Machine-learning estimates for real and hypothetical materials

With ML-r²SCAN, we obtain for GePdRh2S8 (space group P2/m) a minimum plasma frequency of 1.96 eV.

With ML-r²SCAN, we obtain for Y5Ti2Te (space group I4/mcm) a minimum plasma frequency of 1.39 eV.

With ML-r²SCAN, we obtain for Ca5OZr6 (space group Immm) a minimum plasma frequency of 1.49 eV.

With ML-r²SCAN+rVV10, we obtain for NbCoSe3 (space group P21/m) a minimum plasma frequency of 0.49 eV.

Calculations on NbMnAs (space group Pnma) with ML-r²SCAN yield a minimum plasma frequency of 2.26 eV.

Calculations on SrSc2Fe5AgB (space group P4/mbm) with ML-r²SCAN yield a minimum plasma frequency of 1.79 eV.

With ML-r²SCAN, we obtain for Ag12GaIn3 (space group P4/mmm) a minimum plasma frequency of 7.48 eV.

Calculations on Mg3Sc2Ga9 (space group Immm) with ML-r²SCAN yield a minimum plasma frequency of 3.90 eV.

With ML-r²SCAN, we obtain for Sr2PtNiFe2 (space group P-6m2) a minimum plasma frequency of 1.44 eV.

With ML-r²SCAN, we obtain for Br2RhNi3Ge4 (space group P-4m2) a minimum plasma frequency of 1.30 eV.

Calculations on CaCuCd6O8 (space group P4/mmm) with ML-r²SCAN+U yield a minimum plasma frequency of 0.43 eV.

With ML-r²SCAN, we obtain for Sc2Ir3Ga (space group P4mm) a minimum plasma frequency of 1.58 eV.